# A fitted model's guesses for real and hypothetical materials (not calculations)

[ML-r²SCAN] Ca2MgIn6 [P-3m1]: room-temperature resistivity = 25.9 uOhm cm